Estimated by a model fitted to DFT

| compound | theory | remark | work of separation [J/m^2] |
|---|---|---|---|
| YMg(110) [Pm-3m] with a TiTe<sub>2</sub>(0001) [P-3m1] overlayer | surrogate r2SCAN+rVV10 | - | 1.62 |
| RbO(001) [Immm] with an InGaAs<sub>2</sub>(100) [P-4m2] [zincblende (110)] overlayer | surrogate r2SCAN+rVV10 | - | 0.44 |
| interface between Pt(111) and MoN(0001) | surrogate r2SCAN+rVV10 | this method has passed no lab check, and failed one on pairs that react | 2.84 |
| ZrH<sub>2</sub>(101) [I4/mmm] with a V<sub>2</sub>C(110) [Pbcn] overlayer | surrogate r2SCAN+rVV10 | - | 2.91 |
| Pm-3n W(100) on P63/m Nb3Se4(11-20) | surrogate r2SCAN+rVV10 | - | 2.25 |
| I-42d CdSnAs2(100) on Fm-3m CaSe(100) | surrogate r2SCAN+rVV10 | - | 0.32 |
| MoP<sub>2</sub>(010) [Cmc2<sub>1</sub>] with an Al(100) [Fm-3m] overlayer | surrogate r2SCAN+rVV10 | - | 1.64 |
| HgCdTe<sub>2</sub>(001) [P-4m2] [zincblende (100)] with a LaRh(010) [Cmcm] overlayer | surrogate r2SCAN+rVV10 | this method failed a lab check: work of separation | 1.63 |
| TaB<sub>2</sub>(0001) [P6/mmm] with a MoB(001) [I4<sub>1</sub>/amd] overlayer | surrogate r2SCAN+rVV10 | - | 5.61 |
| BaCu<sub>4</sub>S<sub>3</sub>(010) [Cmcm] with a Pd(110) [Fm-3m] overlayer | surrogate r2SCAN+rVV10 | this method failed a lab check: work of separation | 1.91 |
| Fm-3m PbTe(100) on Im-3 IrSb3(110) | surrogate r2SCAN+rVV10 | - | 0.88 |
| Sr<sub>2</sub>Nb<sub>5</sub>O<sub>9</sub>(001) [P4/mmm] with a Pd<sub>3</sub>Sn(111) [Pm-3m] overlayer | surrogate r2SCAN+rVV10 | - | 1.41 |
| VTc(100) [Pm-3m] with a CuAl(11-2) [C2/m] overlayer | surrogate r2SCAN+rVV10 | - | 4.32 |
| WN(10-10) [P-6m2] with a ScPd<sub>3</sub>(100) [Pm-3m] overlayer | surrogate r2SCAN+rVV10 | - | 3.01 |
| Fm-3m PbTe(110) on P212121 Ag2GeO3(011) | surrogate r2SCAN+rVV10 | - | 1.39 |
| Cmcm Ta3N5(001) on R-3m RbNdSe2(0001) | surrogate r2SCAN+rVV10 | - | 0.54 |
| ZrO<sub>2</sub>(001) [P4<sub>2</sub>/nmc] with a Cu<sub>2</sub>ZnGeSe<sub>4</sub>(001) [I-42m] overlayer | surrogate r2SCAN+rVV10 | - | 0.44 |
| Cmcm SrSn(001) on Fm-3m K2Se(111) | surrogate r2SCAN+rVV10 | this method failed a lab check: work of separation | 0.42 |
| Ni<sub>3</sub>B(001) [Pnma] with a Ni<sub>3</sub>P(101) [I-4] overlayer | surrogate r2SCAN+rVV10 | - | 4.11 |
| RuB<sub>2</sub>(100) [Pmmn] with a FeAl<sub>6</sub>(001) [Cmcm] overlayer | surrogate r2SCAN+rVV10 | - | 3.4 |
| CoAl(100) [Pm-3m] with a Pb(100) [Fm-3m] overlayer | surrogate r2SCAN+rVV10 | - | 3.01 |
| Fddd Sc2Se3(001) on Pm-3m LaAlO3(110) | surrogate r2SCAN+rVV10 | - | 1.4 |
| YCo<sub>5</sub>(0001) [P6/mmm] with a TaN(11-20) [P-6m2] overlayer | surrogate r2SCAN+rVV10 | - | 4.04 |
| YPt<sub>2</sub>(111) [Fd-3m] with a VIr<sub>3</sub>(111) [Pm-3m] overlayer | surrogate r2SCAN+rVV10 | - | 4.32 |
| K(110) [Im-3m] with a ZrB<sub>2</sub>(0001) [P6/mmm] overlayer | surrogate r2SCAN+rVV10 | - | 1.48 |
| CuPd(110) on Y2SiO5(−111) (X2 oxyorthosilicate structure) | surrogate r2SCAN+rVV10 | this method failed a lab check: a work of adhesion's change between two substrates | 1.12 |
| AgLaOS(001) [P4/nmm] with a Ba<sub>3</sub>V<sub>2</sub>O<sub>8</sub>(01-12) [R-3m] overlayer | surrogate r2SCAN+rVV10 | - | 0.81 |
| SrCaSn(001) [Pnma] with an YCu<sub>5</sub>(0001) [P6/mmm] overlayer | surrogate r2SCAN+rVV10 | this method failed a lab check: work of separation | 1.91 |
| ZnPtF<sub>6</sub>(01-12) [R-3] with a NdGaO<sub>3</sub>(001) [Pnma] overlayer | surrogate r2SCAN+rVV10 | - | 1.4 |
| RuSi(110) [P2<sub>1</sub>3] with a NaI(100) [Fm-3m] overlayer | surrogate r2SCAN+rVV10 | - | 0.43 |
| Ca<sub>2</sub>Ta<sub>2</sub>O<sub>7</sub>(110) [Fd-3m] with a HfSe<sub>3</sub>(001) [P2<sub>1</sub>/m] overlayer | surrogate r2SCAN+rVV10 | - | 0.31 |
| Pmmn Ag3Sn(100) on Fm-3m Ni(100) | surrogate r2SCAN+rVV10 | - | 3.02 |